Within ML-HSE06, La2Hf2O7 (P1) is found to have a predicted band gap of 5.82 eV.

the a-HfSiO₄/crystalline Ni₃Al interface, with 4.5 interfacial O atoms per nm² was studied in ML-r2SCAN (remark: a learned potential made the glass; this method failed a lab check), where its effective work function equals 5.25 eV.